* LaYAl3Co4Cu3 (#123): ML-r2SCAN meta-GGA spin-orbit-corrected formation energy per atom -0.27 eV/atom
* sodium thallium technetium fluoride (NaTlTcF6) (#163): ML-r2SCAN meta-GGA spin-orbit-corrected formation energy per atom -2.56 eV/atom
* molybdenum silicide (Mo10Si7) (#162): ML-r2SCAN meta-GGA spin-orbit-corrected formation energy per atom -0.36 eV/atom
* potassium tantalum nickel arsenide (K2TaNiAs2) (#115): ML-r2SCAN+rVV10 spin-orbit-corrected formation energy per atom -0.49 eV/atom
* holmium lead sulfide (Ho5PbS4) (#71): ML-r2SCAN meta-GGA spin-orbit-corrected formation energy per atom -1.96 eV/atom
* Ti-Ta-Cu compound TiTaCu (#129): ML-r2SCAN meta-GGA spin-orbit-corrected formation energy per atom -0.05 eV/atom
* Hf-Pd-Al compound Hf6Pd7Al16 (#225): ML-r2SCAN meta-GGA spin-orbit-corrected formation energy per atom -0.75 eV/atom
* BiGe3Te6 (#11): ML-r2SCAN+rVV10 spin-orbit-corrected formation energy per atom -0.03 eV/atom